Formula  Symmetry  Case  Method  Remark  E_form (mid-gap Fermi level, growth conditions favoring the defect) [eV]
W₃TeS₅  Cmc2₁  H interstitial (Hᵢ)  an ML model of the study of a defect (r2SCAN+rVV10, against HSE06's band edges)  further charges may be stable  1.83